Estimates, from a fitted model

Actually the ML-estimated C_44 of Y2FeN3 is 58 gigapascals.
Figure 3. Structure of HoNi2Au2C, whose ML-estimated stiffness coefficient C44 is 50 GPa.